Estimated by a model fitted to DFT

cubic Fe4N(111) with a hexagonal Ta3AlC2(0001) overlayer
functional: surrogate r2SCAN+rVV10
work of separation per unit area: 5.27 J/m^2

orthorhombic HfSi(210) with a hexagonal BaAg5(11-21) overlayer
functional: surrogate r2SCAN+rVV10
work of separation per unit area: 1.82 J/m^2

cubic ScAl3(111) with a hexagonal AlB2(0001) overlayer
functional: surrogate r2SCAN+rVV10
work of separation per unit area: 3.08 J/m^2

I4/mcm Co2B(101) on P63/mmc Ho(0001)
functional: surrogate r2SCAN+rVV10
work of separation per unit area: 4.08 J/m^2

tetragonal NiF2(100) with a hexagonal Mo2GaC(10-12) overlayer
functional: surrogate r2SCAN+rVV10
remark: this method failed a lab check: work of separation
work of separation per unit area: 0.88 J/m^2

Ca(001) on TiAl-ended Ti3AlN(111) (antiperovskite structure)
functional: surrogate r2SCAN+rVV10
remark: this method has passed no lab check, and failed one on pairs that react
interface separation energy: 1.87 J/m^2

Mo(110) on Si-ended La2SiO5(010) (X1 oxyorthosilicate structure)
functional: surrogate r2SCAN+rVV10
remark: this method failed a lab check: a work of adhesion's change between two substrates
interface separation energy: 1.35 J/m^2

P63/mmc Os(0001) on Cmcm Hf3AlN(001)
functional: surrogate r2SCAN+rVV10
work of separation per unit area: 4.83 J/m^2

orthorhombic V3B4(001) with a H-phase Ti2AlN(0001) overlayer
functional: surrogate r2SCAN+rVV10
work of separation per unit area: 4.78 J/m^2

hexagonal WSe2(0001) with a tetragonal CuInSe2(101) overlayer
functional: surrogate r2SCAN+rVV10
work of separation per unit area: 0.23 J/m^2

orthorhombic Mo2C(010) with an orthorhombic MoP2(010) overlayer
functional: surrogate r2SCAN+rVV10
work of separation per unit area: 3.21 J/m^2

rhombohedral Al2O3(0001) with a trigonal CaO2H2(0001) overlayer
functional: surrogate r2SCAN+rVV10
work of separation per unit area: 1.22 J/m^2